According to ML-HSE06, the (11-3) surface of Y2ZnPb3F14 (space group P21/c) (from the bulk band edges) has an ionization energy of 8.4 eV.
According to ML-r2SCAN with HSE06's shift, melt-quenched amorphous Ta0.6Bi0.4O2.1 (remark: a learned potential made the glass; this method failed a lab check) has an estimated Tauc gap of 4.1 eV.